Machine-learning estimates, not calculations

At the ML-estimated HSE06 level, Na on Ce's site next to interstitial Cu in ceria (CeO2) in Fm-3m shows a binding energy E$_b$ for neutral defects (positive if bound) of 4.73 eV.
At the surrogate HSE06 level, a pair made of La substituting for Hf and Re substituting for Hf in monoclinic ordered Hf$_{0.5}$Zr$_{0.5}$O$_2$ in #7 (compositionally ordered alloy) shows a binding energy E$_b$ for (La$_{Hf}$-Re$_{Hf}$)′′ from La$_{Hf}$′ + Re$_{Hf}$′ (positive if bound) of 0.06 eV.
At the ML-predicted HSE06 level, a pair made of a Ca vacancy defect and a N interstitial in cubic calcium fluoride in #225 shows a binding energy E$_b$ for (Vac$_{Ca}$-N$_{i}$)$^{•••}$ from Vac$_{Ca}^{•}$ + N$_{i}^{••}$ (positive if bound) of 2.5 eV.
At the surrogate HSE06 level, Si on O's site next to a vacancy of O in HfO2 in Pca21 shows a binding energy E$_b$ for (Si$_{O}$-Vac$_{O}$)$^{••••••••}$ from Si$_{O}^{••••••}$ + Vac$_{O}^{••}$ (positive if bound) of -1.81 eV.
At the ML-estimated HSE06 level, C on Si's site next to Y on Si's site in β-Si3N4 in P63/m shows a binding energy E$_b$ for (C$_{Si}$-Y$_{Si}$)$^{•}$ from C$_{Si}^{•}$ + Y$_{Si}^{×}$ (positive if bound) of 1.6 eV.
According to ML-estimated HSE06, a pair made of P substituting for Sn and Ta substituting for Sn in tetragonal rutile tin dioxide has a binding energy E$_b$ for (P$_{Sn}$-Ta$_{Sn}$)$^{••}$ from P$_{Sn}^{•}$ + Ta$_{Sn}^{•}$ (positive if bound) of -0.06 eV.
At the ML-predicted HSE06 level, a pair made of a H interstitial and a N interstitial in alpha-quartz germanium dioxide shows a binding energy E$_b$ for (H$_{i}$-N$_{i}$)$^{×}$ from H$_{i}^{•}$ + N$_{i}$′ (positive if bound) of 2.76 eV.
According to ML-HSE06, a pair made of a Co interstitial and a H interstitial in silicon has a binding energy E$_b$ for (Co$_{i}$-H$_{i}$)$^{••}$ from Co$_{i}^{•}$ + H$_{i}^{•}$ (positive if bound) of -0.2 eV.